Estimates for ideal, clean interfaces

Within estimated r²SCAN+rVV10, NiTe2(0001)/MoSe2(0001) (remark: this method failed a lab check: work of separation) is found to have a W_sep of 0.34 J m-2.

Within estimated r²SCAN+rVV10, CuAlSe2(110)/InI(111) is found to have a W_sep of 0.49 J m-2.

Within estimated r²SCAN+rVV10, K2SiF6(111)/MgI2(0001) is found to have a W_sep of 0.16 J m-2.

VB2(10-11)/TbHg(111) was studied in estimated r²SCAN+rVV10, where its W_sep equals 2.74 J m-2.

Within estimated r²SCAN+rVV10, NbRu(101)/Pr2O2Te(101) (remark: this method failed a lab check: work of separation) is found to have a W_sep of 1.45 J m-2.

RbI(100)/GeSe(001) was studied in estimated r²SCAN+rVV10, where its W_sep equals 0.24 J m-2.

Within estimated r²SCAN+rVV10, Fm-3m VN(100) on Fdd2 Sr3P4(100) (remark: this method failed a lab check: work of separation) is found to have a W_sep of 0.83 J m-2.

Within estimated r²SCAN+rVV10, ScNi2(110)/Ni3Sn4(001) is found to have a W_sep of 3.17 J m-2.

Im-3m Cr(100) on Pm-3m RuAl(100) was studied in estimated r²SCAN+rVV10, where its W_sep equals 7.44 J m-2.

NaBr(100)/Ca2ZnN2(001) was studied in estimated r²SCAN+rVV10, where its W_sep equals 0.35 J m-2.

Within estimated r²SCAN+rVV10, Nb5N6(0001)/ScB12(111) is found to have a W_sep of 3.62 J m-2.

Pm-3m Ni3Si(110) on Ia-3 Sc2O3(110) was studied in estimated r²SCAN+rVV10 (remark: this method failed a lab check: work of separation), where its W_sep equals 2.33 J m-2.